Estimated by a model fitted to DFT

ML-r²SCAN+rVV10 run on NbTe4(100)/CdCl2(0001) interface (remark: this method failed a lab check: work of separation) finished: W_sep = 0.21 J m⁻²
ML-r²SCAN+rVV10 run on P-6m2 GaSe(0001) on P-6c2 BaTiSi3O9(0001) finished: W_sep = 0.3 J m⁻²
ML-r²SCAN+rVV10 run on cubic ZnS(111)B/MgAl2Se4(0001) interface finished: W_sep = 0.26 J m⁻²
ML-r²SCAN+rVV10 run on Pm-3m SrMg(100) on Immm V3B4(110) finished: W_sep = 2.46 J m⁻²
ML-r²SCAN+rVV10 run on LaBi(100)/TaN(10-10) [P-6m2] interface finished: W_sep = 1.23 J m⁻²
ML-r²SCAN+rVV10 run on Al(100)/GeS(100) interface (remark: this method failed a lab check: work of separation) finished: W_sep = 0.57 J m⁻²
ML-r²SCAN+rVV10 run on Pnma Pd3B(001) on Cmcm YGe(010) finished: W_sep = 2.73 J m⁻²
ML-r²SCAN+rVV10 run on Bi2Ru2O7(111)/HfGe2(010) interface finished: W_sep = 3.47 J m⁻²
ML-r²SCAN+rVV10 run on 4H SiC(10-10)/Y3TaO7(100) interface finished: W_sep = 2.47 J m⁻²
ML-r²SCAN+rVV10 run on Ga(100)/Ti(10-11) interface finished: W_sep = 3.36 J m⁻²
ML-r²SCAN+rVV10 run on bcc W(110)/Tb(10-10) interface finished: W_sep = 3.35 J m⁻²
ML-r²SCAN+rVV10 run on HgIn(01-12)/Sb2Te3(0001) interface (remark: this method failed a lab check: work of separation) finished: W_sep = 0.5 J m⁻²
ML-r²SCAN+rVV10 run on Mo2C(111)/ZnV2O6(001) interface (remark: this method failed a lab check: work of separation) finished: W_sep = 2.05 J m⁻²
ML-r²SCAN+rVV10 run on TiRe(111)/HfGeTe4(010) interface (remark: this method failed a lab check: work of separation) finished: W_sep = 2.24 J m⁻²
ML-r²SCAN+rVV10 run on WB(112)/TbMg(100) interface finished: W_sep = 3.46 J m⁻²
ML-r²SCAN+rVV10 run on Ru5Si3(110)/tetragonal BaTiO3(110) interface (remark: this method failed a lab check: work of separation) finished: W_sep = 1.59 J m⁻²
ML-r²SCAN+rVV10 run on Ti3AlC2(0001)/Zr2Ni(101) interface finished: W_sep = 3.48 J m⁻²
ML-r²SCAN+rVV10 run on Y3TaO7(110)/NdCuS2(001) interface finished: W_sep = 1.45 J m⁻²
ML-r²SCAN+rVV10 run on Sr(001) on OsB2(110) (ruthenium diboride structure) (remark: this method has passed no lab check, and failed one on pairs that react) finished: W_sep = 2.06 J m⁻²
ML-r²SCAN+rVV10 run on NdPt2(110)/Ga2Se3(010) interface (remark: this method failed a lab check: work of separation) finished: W_sep = 1.77 J m⁻²
ML-r²SCAN+rVV10 run on CoS2(100)/Ni3S2(01-12) interface finished: W_sep = 2 J m⁻²
ML-r²SCAN+rVV10 run on Ag2O3(010)/cubic C(110) interface finished: W_sep = 4.12 J m⁻²
ML-r²SCAN+rVV10 run on NiSi2(111)/RuO2(110) interface finished: W_sep = 2.55 J m⁻²
ML-r²SCAN+rVV10 run on Ni(001) on HfO2(111) (baddeleyite structure) (remark: this method failed a lab check: a work of adhesion's change between two substrates) finished: W_sep = 1.66 J m⁻²